Estimated by a model fitted to DFT

ZrIr$_{3}$(110)/HfRu(110) junction / surrogate r²SCAN+rVV10 / work of separation: 5.16 J m-2
W(110)/B-terminated Ta$_{2}$B(001) stack / surrogate r²SCAN+rVV10 (remark: this method has passed no lab check, and failed one on pairs that react) / work of separation: 5.98 J m-2
ZrB$_{12}$(110)/CaCN$_{2}$(01$\bar{1}$2) junction / surrogate r²SCAN+rVV10 (remark: this method failed a lab check: work of separation) / work of separation: 1.48 J m-2
SrP(10$\bar{1}$0)/BaH$_{2}$(100) junction / surrogate r²SCAN+rVV10 / work of separation: 1.12 J m-2
Pnma TiB(001) on Pnma Nb2C(100) / surrogate r²SCAN+rVV10 / work of separation: 4.65 J m-2
Zr$_{9}$S$_{2}$(001)/AuBr(001) junction / surrogate r²SCAN+rVV10 (remark: this method failed a lab check: work of separation) / work of separation: 3.07 J m-2
MnIr(112)/Ir$_{2}$P(111) junction / surrogate r²SCAN+rVV10 / work of separation: 4 J m-2
Zr$_{2}$Si(001)/CaF$_{2}$(111) junction / surrogate r²SCAN+rVV10 (remark: this method failed a lab check: work of separation) / work of separation: 0.85 J m-2
Nb$_{2}$AlC(0001)/MgSiAs$_{2}$(100) junction / surrogate r²SCAN+rVV10 (remark: this method failed a lab check: work of separation) / work of separation: 3.42 J m-2
Al(110)/Mg(10$\bar{1}$0) junction / surrogate r²SCAN+rVV10 / work of separation: 1.35 J m-2
Li(110)/Ta$_{2}$Ni(110) junction / surrogate r²SCAN+rVV10 / work of separation: 2.32 J m-2
TiH$_{2}$(101)/Zr$_{2}$Ni(110) junction / surrogate r²SCAN+rVV10 / work of separation: 2.65 J m-2
Nb$_{3}$Te$_{4}$(10$\bar{1}$0)/Pd$_{4}$S(110) junction / surrogate r²SCAN+rVV10 / work of separation: 2.07 J m-2
YIr$_{2}$(111)/SnSe(100) [Pnma] junction / surrogate r²SCAN+rVV10 (remark: this method failed a lab check: work of separation) / work of separation: 2.6 J m-2
TmAu(110)/Pt$_{2}$B(10$\bar{1}$0) junction / surrogate r²SCAN+rVV10 / work of separation: 3.45 J m-2
MoSi$_{2}$(110)/Ag$_{3}$PS$_{4}$(010) junction / surrogate r²SCAN+rVV10 (remark: this method failed a lab check: work of separation) / work of separation: 1.28 J m-2
Bi$_{2}$Ir$_{2}$O$_{7}$(110)/La$_{2}$Zr$_{2}$O$_{7}$(110) junction / surrogate r²SCAN+rVV10 (remark: this method failed a lab check: work of separation) / work of separation: 1.31 J m-2
Li(100)/Ni$_{3}$C(10$\bar{1}$4) junction / surrogate r²SCAN+rVV10 / work of separation: 3.07 J m-2
AuSn(0001)/Fe$_{2}$B(001) junction / surrogate r²SCAN+rVV10 / work of separation: 2.85 J m-2
Ni$_{3}$Se$_{2}$(01$\bar{1}$2)/AuSn(10$\bar{1}$1) junction / surrogate r²SCAN+rVV10 / work of separation: 1.09 J m-2
P63/mmc MnBi(10-10) on Cmcm YGe(010) / surrogate r²SCAN+rVV10 / work of separation: 1.44 J m-2
Ag(111)/ZrC(001) stack / surrogate r²SCAN+rVV10 (remark: this method has passed no lab check, and failed one on pairs that react) / work of separation: 1.57 J m-2
Ta$_{5}$N$_{6}$(0001)/HfSi$_{2}$(010) junction / surrogate r²SCAN+rVV10 / work of separation: 3.1 J m-2
Ta(110)/rutile-type GeO$_{2}$(110) stack / surrogate r²SCAN+rVV10 (remark: this method failed a lab check: a work of adhesion's change between two substrates) / work of separation: 2.54 J m-2